ML-r2SCAN gives the (100) surface of Zn3P4S in Pna21 a valence band maximum below the vacuum level of 5.33 eV. ML-r2SCAN gives Zr5Ge in Cmmm an electron-phonon resistivity at 300 K of 88 μΩ-cm. ML-r2SCAN gives KMnO4 in Pnma an E_form of -1.58 eV per atom. ML-r2SCAN predicts that amorphous Ga43Zn34In23 oxide (remark: a learned potential made the glass) has a static relative permittivity of 13.1. ML-r²SCAN+U predicts that Mg2MnO4 in #139 has an effective mass of electrons of 0.57 m₀. ML-r2SCAN predicts that Zr3Ag2Al7 in #166 has an estimated E_gap of 0.00 eV. ML-r²SCAN, quasi-harmonic to first order predicts that RuSbAs in Pmn21 has a direction-averaged linear expansion coefficient αL(300 K) computed with the r2SCAN functional of 7.0 10⁻⁶/K. ML-r²SCAN+rVV10 gives Sr2SiS3 in Cmc21 an estimated E_gap of 1.40 eV. ML-r2SCAN gives the (110) face of K2TeO4 in #139 a valence band maximum below the vacuum level of 6.16 eV. ML-r2SCAN predicts that WRu6In5 in #65 has an E_form of -0.05 eV per atom. ML-r²SCAN+rVV10 gives R-3m Ge4As2Te7(0001) on P-4m2 AlGaAs2(112) [zincblende (110)] (remark: this method failed a lab check) a separation work of 0.31 J/m². ML-r²SCAN+rVV10 gives amorphous titanium zinc tantalum oxide (Zn/(Ti+Zn+Ta) = 0.28, Ta/(Ti+Zn+Ta) = 0.22) (remark: a learned potential made the glass) a gravimetric density of 5.51 g/cm^3.